Approximate values from a learned model for known or invented materials

We ran ML-DFT-HSE06 on a S-on-As antisite in enargite Cu<sub>3</sub>AsS<sub>4</sub> (remark: further charges may be stable) and found that its (0/-1) level relative to the valence band maximum is 0.61 eV.
When a (10-11)-oriented hexagonal Zr<sub>5</sub>Fe<sub>3</sub>Si surface in P6<sub>3</sub>/mcm is calculated with ML-DFT-r2SCAN, the surface energy per unit area is 1.88 J/m².
We ran ML-DFT-r2SCAN on a CoCr/ZrO<sub>2</sub> stack (remark: a learned potential made the glass; this method failed a lab check) and found that its effective work function (EWF) is 4.22 eV.
We ran ML-DFT-PBEsol on orthorhombic FeCo<sub>2</sub>Si<sub>2</sub> in Pmma and found that its bulk resistivity at room temperature is 20.5 μΩ-cm.
When the (021) surface of Fr2Cs9Ba3Li6F30 in Cmmm is calculated with an ML model of the study of adsorption in HSE06+D4 (starting from r2SCAN's structures), the CO adsorption energy (HSE06+D4) is -1.09 eV.
We ran ML-DFT-r2SCAN on a crystalline Ta<sub>3</sub>ZrC<sub>4</sub>/Al<sub>2</sub>O<sub>3</sub> stack, with 4.5 O/nm² at the interface (remark: a learned potential made the glass) and found that its work per unit area to separate the interface without relaxation is 2.43 J/m².
We ran ML-r2SCAN with HSE06 band edges on Ti substituting for Sc in cubic ScF<sub>3</sub> (remark: further charges may be stable) and found that its (+1/0) level relative to the valence band maximum is 5.64 eV.
When the junction between Zn<sub>0.75</sub>Cd<sub>0.25</sub>Te and In<sub>0.0625</sub>Al<sub>0.6875</sub>Ga<sub>0.25</sub>Sb on GaSb(001) is calculated with ML-HSE06 + spin-orbit coupling (remark: this method failed a lab check), the VBO (Zn<sub>0.75</sub>Cd<sub>0.25</sub>Te − In<sub>0.0625</sub>Al<sub>0.6875</sub>Ga<sub>0.25</sub>Sb) is -0.46 eV.
We ran ML-HSE06 + spin-orbit coupling on InP/Hg0.625Zn0.1875Mg0.1875S on In0.9375Al0.0625As(001) (remark: this method failed a lab check) and found that its VBO (InP − Hg<sub>0.625</sub>Zn<sub>0.1875</sub>Mg<sub>0.1875</sub>S) is 0.38 eV.
We ran ML-r2SCAN+rVV10 on cubic FrAt in Fm-3m and found that its incompressibility is 10.7 GPa.
When Ca2NiN2 in I4/mmm is calculated with ML-r2SCAN and HSE06, the low-frequency dielectric constant is 13.8.
We ran ML-HSE06 + spin-orbit coupling on the junction between Ge<sub>0.90625</sub>Sn<sub>0.09375</sub> and GaSb on GaAs(001) (remark: this method failed a lab check) and found that its VBO (Ge<sub>0.90625</sub>Sn<sub>0.09375</sub> − GaSb) is -0.32 eV.